According to an ML model of the study of adsorption in HSE06+D4 (starting from r2SCAN's structures), the (101) surface of Ni1 Si1 Zn1 in No. 62 has a HSE06+D4 adsorption energy of hydrogen of -0.37 eV.

According to ML-RPBE, the (001) surface of Os1 Te1 Tm4 in No. 62 has a RPBE ΔE_ads(*O) of -3.13 eV.